All values below are estimates from a machine-learned model of what the named method would give, not calculations or measurements. Some random noise has been added.

The ML-estimated HSE06 hybrid DFT binding energy (positive if bound) for neutral pair from neutral constituents for Te on Sb's site next to interstitial Al in zinc-blende GaSb (F-43m) is about 0.3 eV.
Using ML-estimated HSE06 hybrid DFT, we find that the binding energy (positive if they attract) (between neutral defects) for the complex formed by an O vacancy and a Pt dopant on a Be site in wurtzite beryllia (P63mc) is 3.8 eV.
For a system consisting of B at an interstitial site at the boundary between Si(110) and a film of NbIr (remark: an idealized interface), the ML-estimated r2SCAN meta-GGA interfacial dopant segregation energy is -3.10 eV.
Estimated segregation energy (negative when the best interface site is more stable than a site inside the semiconductor) for Be on a host lattice site at an interface site in the Co (hcp)/SiGe(110) stack (remark: an idealized interface) (ML-estimated r2SCAN meta-GGA): -1.3 eV.
When Li2O(110) (antifluorite structure) covered first with 4.5 Cl atoms per square nanometre and then with NiAl(110) (remark: not checked against measurements) is treated with ML-estimated r2SCAN meta-GGA, the relaxed work of separation is 0.2 J/m2.
Applied to an extra Mo atom between lattice sites sitting between the ReSi film and the Si(111) surface (remark: an idealized interface), ML-estimated r2SCAN meta-GGA gives the segregation energy (final minus initial energy as the dopant leaves the semiconductor interior for the best interface site) as -2.1 eV.
As for Re on Si's site next to interstitial Al in zinc-blende SiGe (F-43m, an ordered alloy), the E<sub>b</sub> (positive means attraction) for neutral defects with ML-estimated HSE06 hybrid DFT comes out at about 2.4 eV.
As for an overlayer of W(110) on LaPO4(010) (monazite structure) with O at a dose of 7.0e14 cm^-2 at the buried interface (remark: not checked against measurements), the relaxed work of adhesion with ML-estimated r2SCAN meta-GGA comes out at 0.7 J/m2.
In the case of W(110) in contact with ZrO2(110) (polar orthorhombic hafnia structure) across an interface containing a sheet density of 8.1e14 O atoms per cm² (remark: not checked against measurements), the work of separation after relaxation from ML-estimated r2SCAN meta-GGA is 1.15 J/m2.
ML-estimated r2SCAN meta-GGA bulk-to-interface segregation energy for Ge on the Si sublattice at the interface of Si(100) with an overlayer of Al2O3 (remark: an idealized interface; a learned potential made the glass): -0.12 eV.
The ML-estimated r2SCAN meta-GGA functional places the impurity-modified work of separation for Ir(111) on GaN(10-10) (wurtzite structure) with P at an areal density of 14.2 nm^-2 where the two meet (remark: not checked against measurements) at 0.86 J/m2.
ML-estimated HSE06 hybrid DFT pair binding energy (isolated defects minus complex) for neutral defects for a pair made of substitutional antimony on the oxygen site and sodium in an interstitial position (Sb<sub>O</sub>–Na<sub>i</sub>) in zircon (ZrSiO<sub>4</sub>): about 2.7 eV.
The entry for Y(0001) on TaN(10-11) (ε-TaN structure) with 5.0e14 atoms/cm² of F trapped beneath the film (remark: not checked against measurements) records the ML-estimated r2SCAN meta-GGA relaxed separation energy per unit area as 2.2 J/m2.
For the impurity-modified work of separation of the Pd(001)-on-SrMoO3(110) (cubic perovskite structure) interface carrying Mn at a dose of 1.2e15 cm^-2 (remark: this method has passed no lab check, and failed one on pairs that react), ML-estimated r2SCAN+rVV10 yields about 3.1 J/m2.
In this work, the binding energy (positive means attraction) for neutral pair from neutral constituents for the (Zn_N + Al_i) complex in sinoite (N2OSi2) at the ML-estimated HSE06 hybrid DFT level is about 3.2 eV.
Within the ML-estimated r2SCAN+rVV10 approximation, the relaxed work of adhesion for the interface between In(101) and ZrSi2(001) (C49 structure) containing a sheet density of 6.4e14 C atoms per cm² (remark: this method has passed no lab check, and failed one on pairs that react) takes the value 1.08 J/m2.
